At the ML-r2SCAN+U level, C7(PO4)6 in P-1 shows an enthalpy of formation of -1.76 eV atom⁻¹.